Predictions of a model fitted to DFT:

Calculations on Zr3SnMn4 (space group No. 123) with ML-r2SCAN meta-GGA yield a K0 of 82 GPa.
Calculations on TlSbBrF3 (space group I-42m) with ML-r2SCAN meta-GGA yield a static εr of 26.1.
With ML-r²SCAN+rVV10 with HSE06 band edges, we obtain for substitutional holmium on the calcium site (Ho_Ca) in Mg2CdCaS4 (space group No. 121) (remark: further charges may be stable; 4f levels left out) a (1-/0) CTL above the VBM of 3.68 eV.
Calculations on Ni3Zr (space group I4/mmm) with ML-r2SCAN meta-GGA yield a free-carrier plasma frequency of 3.80 eV.
Calculations on non-crystalline SiO2-MgO-Sc2O3 (molar ratio 72.2:24.7:3.1) with ML-r²SCAN with HSE06's shift (remark: a learned potential made the glass; this method failed a lab check) yield a predicted Tauc optical gap of 6.36 eV.
With ML-r²SCAN+rVV10 with HSE06 band edges, we obtain for Ir(111) on MgSiN2(010) (β-NaFeO2 structure) an electron Schottky barrier of 3.25 eV.
With ML-r2SCAN meta-GGA, we obtain for Pt2NiIn (space group Cmcm) a free-carrier plasma frequency of 4.36 eV.
Calculations on migration of the carbon vacancy in V3AlC4 (space group No. 221) (path: the easiest) with ML-r²SCAN on a learned potential's paths yield a migration energy ΔEm of 2.14 eV.
With an ML model of a learned potential, we obtain for non-crystalline SiO2-Al2O3-TiO2 (molar ratio 79.1:9.9:11) a density of 2.30 g/cm³.
With ML-r2SCAN meta-GGA, we obtain for the LuAlAu2Sn2(100) surface (space group No. 115) a work function φ of 4.29 eV.
Calculations on substitutional nitrogen on the sulfur site (N_S) in ordered MgTe0.5S0.5 (space group No. 122) (growth conditions giving the lowest defect formation energy) with ML-r²SCAN with HSE06 band edges (remark: further charges may be stable) yield a formation energy (EF = Eg/2) of 1.07 eV.
With ML-r²SCAN+rVV10, we obtain for fcc Cu(111)/orthorhombic SrCaSi(001) (remark: this method failed a lab check) a work of separation of 1.73 J m⁻².